ML estimates for materials that may not exist (not first-principles results)

ML-r2SCAN+rVV10 with HSE06 band edges gives a MnPd (101)/BaBiO3 (111) stack (remark: this method failed a lab check) a hole barrier of 0.75 eV.
ML-r2SCAN+rVV10 gives GdRuSi3 [Pm-3m] a magnetisation of 0.005 T.
ML-r2SCAN+rVV10 gives CsAcS2 [R-3m] a highest longitudinal phonon frequency at gamma of 262 cm-1.
ML-DFT (r2SCAN) gives Zn3Co3Sb5Ir2Rh2 [F-43m] a spin polarisation at Fermi level of 2 %.
ML-DFT (r2SCAN) gives GaCr3V2S8 [Cm] a cohesive energy of 4.39 eV/atom.
ML-r2SCAN + spin-orbit coupling predicts that Rb3AgSe2 [R-3c] has a conduction spin splitting of 0.0 meV.
ML-DFT (r2SCAN) predicts that AuIn2Mg [Amm2] has an interband ε2 (0.5 eV) of 72.
ML-r2SCAN+rVV10 gives K2BaSi2S6 [P-1] an elastic constant (C44) of 10.0 GPa.